Estimates for ideal, clean interfaces

| formula | method | remark | reversible work per unit area to separate the interface into two free surfaces [J/m²] |
|---|---|---|---|
| zirconium(0001) bonded to WC-terminated ditungsten carbide (110) | surrogate r2SCAN+rVV10 | this method has passed no lab check, and failed one on pairs that react | 5.2 |
| lithium(110) bonded to molybdenum disilicide (110) | surrogate r2SCAN+rVV10 | this method has passed no lab check, and failed one on pairs that react | 1.8 |